Machine-learning estimates, not calculations

1. Fm-3m Ag(111) on Pm-3m PaIr3(100): estimated r2SCAN+rVV10 work of separation 2.83 J/m2
2. La(111) on a ScB2(10−11) (aluminium diboride structure) substrate: estimated r2SCAN+rVV10 (remark: this method has passed no lab check, and failed one on pairs that react) work of separation 2.37 J/m2